Machine-learning estimates, not calculations

## bixbyite In2O3 (space group Ia-3), Ca on In's site next to W on In's site
ML-HSE results
binding energy (positive if they attract) (between neutral defects): 3.34 eV

## ceria (cerium(IV) oxide), Sr–Cr complex (Sr_{Ce}–Cr_{i})
ML-HSE results
binding energy (positive if they attract) (Sr_Ce(-2) + Cr_i(+2) → Sr_Ce–Cr_i(0)): 1.07 eV

## IGZO (InGaZnO4) (space group No. 10), Sc–Si complex (Sc_{In}–Si_{O}), compositionally ordered alloy
ML-HSE results
binding energy (positive if they attract) (Sc_In(0) + Si_O(-2) → Sc_In–Si_O(-2)): -0.13 eV

## beta-gallia, Ge–Mn complex (Ge_{Ga}–Mn_{i})
ML-predicted HSE results
binding energy (positive if they attract) (between neutral defects): 0 eV

## cadmium telluride (CdTe), Ge–C complex (Ge_{Cd}–C_{i})
surrogate HSE results
binding energy (positive if they attract) (Ge_Cd(+2) + C_i(0) → Ge_Cd–C_i(+2)): 0.49 eV

## diamond cubic Si (space group Fd-3m), interstitial Li next to interstitial Na
ML-estimated HSE results
binding energy (positive if they attract) (Li_i(+1) + Na_i(+1) → Li_i–Na_i(+2)): -0.33 eV

## zinc(II) oxide (ZnO), Ge–F complex (Ge_{Zn}–F_{i})
surrogate HSE results
binding energy (positive if they attract) (Fermi level at mid-gap): 1.1 eV

## h-BN (space group P63/mmc), Sc on B's site next to interstitial Na
ML-estimated HSE results
binding energy (positive if they attract) (between neutral defects): 2.02 eV

## corundum (aluminium oxide), Zr–Cu complex (Zr_{Al}–Cu_{i})
estimated HSE results
binding energy (positive if they attract) (Zr_Al(+1) + Cu_i(+1) → Zr_Al–Cu_i(+2)): -0.07 eV

## rhombohedral lanthanum aluminum oxide, Sn–Zn complex (Sn_{Al}–Zn_{La})
ML-predicted HSE results
binding energy (positive if they attract) (between neutral defects): 4.8 eV

## 4H-silicon carbide, K–Si complex (K_{C}–Si_{C})
ML-predicted HSE results
binding energy (positive if they attract) (between neutral defects): 0.92 eV

## dicopper oxide (Cu2O) (space group No. 224), Be–K complex (Be_{Cu}–K_{i})
surrogate HSE results
binding energy (positive if they attract) (Be_Cu(+1) + K_i(+1) → Be_Cu–K_i(+2)): -0.26 eV